Surrogate-model predictions

hafnium dihydride (101) [I4/mmm]/PaIr3(110) [Pm-3m] / surrogate r2SCAN+rVV10 / work of separation: 3.93 J m⁻²
Fd-3m Ag2MoO4(110) on P-4m2 CdZnTe2(112) [zincblende (110)] / surrogate r2SCAN+rVV10 / work of separation: 0.81 J m⁻²
trimolybdenum silicide (100) [Pm-3n]/barium hexafluorosilicate (10-10) [R-3m] / surrogate r2SCAN+rVV10 (remark: this method failed a lab check: work of separation) / work of separation: 0.46 J m⁻²
Ni(111) on SiO2(110) (rutile structure) / surrogate r2SCAN+rVV10 (remark: this method failed a lab check: a work of adhesion's change between two substrates) / work of separation: 1.18 J m⁻²
Fddd TiSi2(010) on Pm-3m ScAl3(111) / surrogate r2SCAN+rVV10 / work of separation: 2.64 J m⁻²
tantalum hemicarbide (0001) [P-3m1]/palladium monosilicide (011) [Pnma] / surrogate r2SCAN+rVV10 / work of separation: 3.89 J m⁻²
zirconium(10-10) [P6_3/mmc]/zinc tungstate (010) [P2/c] / surrogate r2SCAN+rVV10 (remark: this method failed a lab check: work of separation) / work of separation: 2.54 J m⁻²
barium calcium tungstate (110) [I4/m]/BaZrN2(001) [P4/nmm] / surrogate r2SCAN+rVV10 / work of separation: 2.35 J m⁻²
I4/mmm MoSi2(001) on Fd-3m LiGa(111) / surrogate r2SCAN+rVV10 / work of separation: 1.76 J m⁻²
scandium monosilicide (111) [Cmcm]/sodium(100) [Im-3m] / surrogate r2SCAN+rVV10 / work of separation: 0.85 J m⁻²
tin(101) [I4_1/amd]/cobalt disilicide (110) [Fm-3m] / surrogate r2SCAN+rVV10 / work of separation: 1.86 J m⁻²
silver(110) [Fm-3m]/SrZn2As2(10-11) [P-3m1] / surrogate r2SCAN+rVV10 (remark: this method failed a lab check: work of separation) / work of separation: 1.17 J m⁻²
dimolybdenum boride (101) [I4/mcm]/silver(111) [Fm-3m] / surrogate r2SCAN+rVV10 / work of separation: 2.69 J m⁻²
tantalum nitride (10-10) [P-6m2]/XeIF7(001) [I4/m] / surrogate r2SCAN+rVV10 (remark: this method failed a lab check: work of separation) / work of separation: 0.38 J m⁻²
SrAg5(0001) [P6/mmm]/germanium dioxide (10-10) [P3_121] / surrogate r2SCAN+rVV10 (remark: this method failed a lab check: work of separation) / work of separation: 2.81 J m⁻²
Im-3m Fe(110) on F-43m BeTe(111)B / surrogate r2SCAN+rVV10 (remark: this method failed a lab check: work of separation) / work of separation: 1.34 J m⁻²